Calculated results with some random noise added

magnesia, vacancy–nitrogen complex (V_O–N_O) / approximate HSE06 (remark: N_O–v_O(+5) may not be converged; N_O(+4) may not be converged) / binding energy E_b for Fermi energy at the valence band edge (energy cost of separating the pair) -1.43 eV
indium(III) phosphide, vacancy-assisted diffusion of substitutional sulfur on phosphorus sites, q = +2 / approximate HSE06 (remark: The guest and the vacancy have formal charges of one sign, so they may repel, and be kept together only by the definition) / three-dimensional migration energy 2.07 eV
monoclinic hafnia, zirconium–tungsten complex (Zr_Hf–W_Hf) / approximate HSE06 (remark: some electrons of W_Hf–Zr_Hf(-3) may be the host's own; some electrons of W_Hf(-3) may be the host's own) / binding energy E_b for (W_Hf-Zr_Hf)[3-] from W_Hf[3-] + Zr_Hf[0] (energy cost of separating the pair) 0.29 eV
4H-silicon carbide, nitrogen–phosphorus complex (Nᵢ–P_Si) / approximate HSE06 (remark: N_i can rearrange into a lower defect) / binding energy E_b for neutral pair from neutral constituents (energy cost of separating the pair) 1.84 eV
theta-Al2O3 [C2/m], N on O's site next to a vacancy of Al / approximate HSE06 (remark: N_O–v_Al(+2) can rearrange into a lower defect; N_O–v_Al can rearrange into a lower defect) / double donor level (2+/+) above E_v 1.68 eV
h-boron nitride [P6₃/mmc, no. 194], oxygen–carbon complex (O_N–C_B) / approximate HSE06 / double donor level (2+/+) above E_v 1.84 eV
bixbyite indium(III) oxide, fluorine–zinc complex (Fᵢ–Zn_In) / approximate HSE06 (remark: Zn_In–F_i(+1) can rearrange into a lower defect; Zn_In–F_i(0) can rearrange into a lower defect; the host may rearrange around Zn_In–F_i(0); Zn_In–F_i can rearrange into a lower defect) / donor level (+/0) above E_v 0.05 eV
InGaZnO4 [P2/m], Hf on In's site next to interstitial H, an ordered alloy / approximate HSE06 / binding energy E_b for neutral pair from neutral constituents (energy cost of separating the pair) -0.14 eV
α-quartz silicon dioxide [P3₂21, no. 154], hydrogen–vacancy complex (Hᵢ–V_Si) / approximate HSE06 (remark: v_Si(-3) may not be converged) / binding energy E_b for (V_Si-Hᵢ)[2-] from V_Si[3-] + Hᵢ[+] (energy cost of separating the pair) 5.37 eV
wurtzite GaN [P63mc], Be on Ga's site next to Li on Ga's site / approximate HSE06 (remark: the host may rearrange around Be_Ga–Li_Ga(+1); the host may rearrange around Be_Ga–Li_Ga(0)) / donor level (+/0) above E_v 0.37 eV
aluminum nitride, scandium–boron complex (Sc_Al–B_Al) / approximate HSE06 / acceptor level (0/-) below E_c 0.02 eV
rhombohedral LAO, Liᵢ migration, q = +1 / approximate HSE06 / three-dimensional migration energy 0.52 eV
rutile titania [P4₂/mnm, no. 136], niobium–fluorine complex (Nb_Ti–F_O) / approximate HSE06 (remark: sensitive to the host's soft mode) / binding energy E_b for (F_O-Nb_Ti)[2+] from F_O[+] + Nb_Ti[+] (energy cost of separating the pair) 0.08 eV
HZO [Pc, no. 7], hydrogen–tungsten complex (Hᵢ–W_Hf), modeled as an ordered alloy / approximate HSE06 / donor level (+/0) above E_v 3.84 eV
germanium, vacancy–gallium complex (V_Ge–Ga_Ge) / approximate HSE06 / binding energy E_b for (Ga_Ge-V_Ge)[3-] from Ga_Ge[-] + V_Ge[2-] (energy cost of separating the pair) 0.06 eV
cubic yttria, silicon–aluminum complex (Si_Y–Al_Y) / approximate HSE06 (remark: some electrons of Al_Y–Si_Y(-2) may be the host's own) / binding energy E_b for (Al_Y-Si_Y)[2-] from Al_Y[-] + Si_Y[-] (energy cost of separating the pair) 0.53 eV
wurtzite beryllia, vacancy–lithium complex (V_O–Li_Be) / approximate HSE06 / binding energy E_b for (Li_Be-V_O)[0] from Li_Be[-] + V_O[+] (energy cost of separating the pair) 1.28 eV
β-silicon nitride, Sᵢ migration, q = -2 / approximate HSE06 / migration energy along [0 0 1] 0.26 eV
rutile GeO2 [P42/mnm], Sb on Ge's site next to a vacancy of O / approximate HSE06 (remark: at or just beyond a band edge in HSE06) / donor level (+/0) above E_v 3.52 eV
2H-MoS2 [P63/mmc], O on S's site next to a vacancy of Mo / approximate HSE06 (remark: O_S–v_Mo(-3) may not be converged; at or just beyond a band edge in HSE06) / triple acceptor level (2-/3-) above E_v 1.28 eV
monoclinic zirconium dioxide [P2₁/c, no. 14], magnesium–aluminum complex (Mg_Zr–Al_Zr) / approximate HSE06 (remark: the host may rearrange around Al_Zr–Mg_Zr(+2); the host may rearrange around Al_Zr–Mg_Zr(+1)) / double donor level (2+/+) above E_v 0.37 eV
rhombohedral lithium tantalate, Ptᵢ migration, q = +2 / approximate r2SCAN / three-dimensional migration energy 1.59 eV
sinoite (disilicon dinitride oxide), vacancy–aluminum complex (V_N–Al_Si) / approximate HSE06 (remark: Al_Si–v_N(+2) can rearrange into a lower defect; Al_Si–v_N can rearrange into a lower defect; v_N(+3) can rearrange into a lower defect; v_N can rearrange into a lower defect) / binding energy E_b for (Al_Si-V_N)[2+] from Al_Si[-] + V_N[3+] (energy cost of separating the pair) 2.4 eV
bixbyite scandia, Feᵢ migration, q = +1, unpaired electrons: 3 / approximate r2SCAN / three-dimensional migration energy 1.26 eV